Surrogate-model predictions for possibly hypothetical materials

ML-r2SCAN + SOC run on tetragonal NH4KCl2 [I4_1/amd] finished: spin-splitting strength α in the conduction band = 0.0000 eV Å